| Compound | Space group | Method | Result |
|---|---|---|---|
| LiTlSe$_{2}$ | I-42m | ML-r²SCAN+rVV10 and r²SCAN | second-order elastic constant C$_{33}$ 42 GPa |
| OAg | P6$_{3}$/mmc | ML-r²SCAN | bandwidth of hyperbolic dispersion 0.256 eV |
| HgNi$_{2}$Se$_{3}$ | P-3m1 | ML-r²SCAN | lightness (L*) 79.3 |
| Sr2InBi5 | Cmmm | ML-r²SCAN+rVV10 | estimated fundamental gap including spin–orbit effects 0.00 eV |